Formula & Method & Remark & Young modulus [GPa] \\
\hline
a-Sr$_{0.55}$Hf$_{0.45}$O$_{0.76}$N$_{0.46}$ & ML-r2SCAN+rVV10 & a learned potential made the glass & 77 \\
Zr$_{55}$Mg$_{29}$In$_{16}$ metallic glass (at.%) & ML-r²SCAN & a learned potential made the glass; the modulus is about 15% above a fully relaxed glass's & 68 \\
a-SiO$_2$–Lu$_2$O$_3$–GeO$_2$–B$_2$O$_3$ (58 mol% SiO$_2$, 12.4 mol% Lu$_2$O$_3$, 23.7 mol% GeO$_2$, 5.9 mol% B$_2$O$_3$) & ML-r2SCAN+rVV10 & a learned potential made the glass & 65 \\
a-Ta$_2$O$_5$–Y$_2$O$_3$ (51 mol% Ta$_2$O$_5$, 49 mol% Y$_2$O$_3$) & ML-r2SCAN+rVV10 & a learned potential made the glass & 106 \\
Fe$_{65}$La$_{13}$B$_{22}$ metallic glass (at.%) & ML-r²SCAN & a learned potential made the glass; the modulus is about 15% above a fully relaxed glass's & 104 \\
amorphous Fe60La40 oxide & ML-r2SCAN+rVV10 & a learned potential made the glass & 85 \\
amorphous Sb22Ge17Se61 & ML-r2SCAN+rVV10 & a learned potential made the glass & 18 \\
a-ZrO$_2$–TiO$_2$–La$_2$O$_3$ (70.5 mol% ZrO$_2$, 24.2 mol% TiO$_2$, 5.3 mol% La$_2$O$_3$) & ML-r2SCAN+rVV10 & a learned potential made the glass & 129 \\